Surrogate-model predictions

nickel germanide (001) (Pnma) on a zirconium ditelluride (0001) (P3̄m1) substrate was studied in estimated r2SCAN+rVV10, where its work of separation per unit area equals 0.61 J m⁻². Within estimated r2SCAN+rVV10, YRh₂(100) (Fd3̄m) on a zinc aluminum selenide (100) (I4̄) substrate (remark: this method failed a lab check: work of separation) is found to have a work of separation per unit area of 2.07 J m⁻². lithium(110) (Im3̄m) on a platinum(110) (Fm3̄m) substrate was studied in estimated r2SCAN+rVV10, where its work of separation per unit area equals 4.05 J m⁻². SrTl(110) (Pm3̄m) on a manganese antimonide (101̄0) (P6₃/mmc) substrate was studied in estimated r2SCAN+rVV10, where its work of separation per unit area equals 1.49 J m⁻². Within estimated r2SCAN+rVV10, C2/c LuNbO4(110) on P42/mnm SnO2(110) is found to have a work of separation per unit area of 1.17 J m⁻². Cu₂CdSiTe₄(001) (I4̄2m) on a magnesium silicon arsenide (101) (I4̄2d) substrate was studied in estimated r2SCAN+rVV10, where its work of separation per unit area equals 0.78 J m⁻². gadolinium titanate (110) (Fd3̄m) on a Sr₃GeO(100) (Pnma) substrate was studied in estimated r2SCAN+rVV10, where its work of separation per unit area equals 1.38 J m⁻². Fm-3m Ir(100) on I4/mmm CaO2(001) was studied in estimated r2SCAN+rVV10 (remark: this method failed a lab check: work of separation), where its work of separation per unit area equals 3.36 J m⁻². Within estimated r2SCAN+rVV10, Pt₃Te₄(0001) (R3̄m) on a silicon carbide (111)B (F4̄3m) substrate (remark: this method failed a lab check: work of separation) is found to have a work of separation per unit area of 0.83 J m⁻². Hf₅Ge₃(101̄0) (P6₃/mcm) on a tungsten disulfide (0001) (P6₃/mmc) substrate was studied in estimated r2SCAN+rVV10 (remark: this method failed a lab check: work of separation), where its work of separation per unit area equals 1.72 J m⁻². cobalt(101̄0) (P6₃/mmc) on a ditantalum boride (211) (I4/mcm) substrate was studied in estimated r2SCAN+rVV10, where its work of separation per unit area equals 4.58 J m⁻². Within estimated r2SCAN+rVV10, LaCd(110) (Pm3̄m) on a gallium nitride (112̄0) (P6₃mc) substrate (remark: this method failed a lab check: work of separation) is found to have a work of separation per unit area of 1.98 J m⁻². Zr₅Al₃C(0001) (P6₃/mcm) on a copper(I) iodide (101̄0) (P6₃mc) substrate was studied in estimated r2SCAN+rVV10 (remark: this method failed a lab check: work of separation), where its work of separation per unit area equals 1.76 J m⁻². Within estimated r2SCAN+rVV10, P-6m2 ZrTe(11-20) on P63/m Si3N4(0001) (remark: this method failed a lab check: work of separation) is found to have a work of separation per unit area of 2.56 J m⁻². calcium(111) (Fm3̄m) on a NaHoS₂(0001) (R3̄m) substrate was studied in estimated r2SCAN+rVV10 (remark: this method failed a lab check: work of separation), where its work of separation per unit area equals 1.11 J m⁻². CoPt(100) (P4/mmm) on a cadmium diphosphide (110) (Pna2₁) substrate was studied in estimated r2SCAN+rVV10 (remark: this method failed a lab check: work of separation), where its work of separation per unit area equals 2.31 J m⁻². silica(001) (P4₁2₁2) on a hafnium oxide (110) (Fm3̄m) substrate was studied in estimated r2SCAN+rVV10, where its work of separation per unit area equals 2.88 J m⁻². Within estimated r2SCAN+rVV10, yttrium disilicide (103) (I4₁/amd) on a palladium(100) (Fm3̄m) substrate is found to have a work of separation per unit area of 4.47 J m⁻². Within estimated r2SCAN+rVV10, SrTl(110) (Pm3̄m) on a rubidium selenide (110) (Fm3̄m) substrate (remark: this method failed a lab check: work of separation) is found to have a work of separation per unit area of 0.75 J m⁻². P63/mmc ZrNi3(0001) on Fd-3m LaMg2(100) was studied in estimated r2SCAN+rVV10, where its work of separation per unit area equals 2.66 J m⁻². Within estimated r2SCAN+rVV10, P-6m2 WN(10-10) on C2 Ni5Ge3(100) is found to have a work of separation per unit area of 2.38 J m⁻². trinickel phosphide (100) (I4̄) on a sodium iodide (100) (Fm3̄m) substrate was studied in estimated r2SCAN+rVV10 (remark: this method failed a lab check: work of separation), where its work of separation per unit area equals 0.88 J m⁻². Within estimated r2SCAN+rVV10, Mo₃Ge(100) (Pm3̄n) on a distrontium germanide (100) (Pnma) substrate (remark: this method failed a lab check: work of separation) is found to have a work of separation per unit area of 1.86 J m⁻². Within estimated r2SCAN+rVV10, Ta₄N₅(001) (I4/m) on a tin telluride (100) (Fm3̄m) substrate (remark: this method failed a lab check: work of separation) is found to have a work of separation per unit area of 1.16 J m⁻². Pt₂Ge₃(100) (Pnma) on a ScPt(111) (Pm3̄m) substrate was studied in estimated r2SCAN+rVV10, where its work of separation per unit area equals 3.17 J m⁻². R-3m Sr3P2O8(0001) on P-3m1 PtS2(0001) was studied in estimated r2SCAN+rVV10, where its work of separation per unit area equals 0.31 J m⁻². yttrium disilicide (101̄0) (P6/mmm) on a NaScO₂(101̄4) (R3̄m) substrate was studied in estimated r2SCAN+rVV10 (remark: this method failed a lab check: work of separation), where its work of separation per unit area equals 0.73 J m⁻². Within estimated r2SCAN+rVV10, lanthanum monosulfide (100) (Fm3̄m) on a PtSn(101̄1) (P6₃/mmc) substrate is found to have a work of separation per unit area of 2.06 J m⁻². Within estimated r2SCAN+rVV10, NbPd₃(112) (I4/mmm) on a copper dialuminide (110) (I4/mcm) substrate is found to have a work of separation per unit area of 3.75 J m⁻². Within estimated r2SCAN+rVV10, P42/mnm IrO2(110) on Cmcm TaB(010) is found to have a work of separation per unit area of 5.26 J m⁻². molybdenum dioxide (001) (P4₂/mnm) on a tantalum diboride (101̄2) (P6/mmm) substrate was studied in estimated r2SCAN+rVV10, where its work of separation per unit area equals 2.62 J m⁻². titanium ditelluride (0001) (P3̄m1) on a Pt₂Ge₃(100) (Pnma) substrate was studied in estimated r2SCAN+rVV10, where its work of separation per unit area equals 1.08 J m⁻².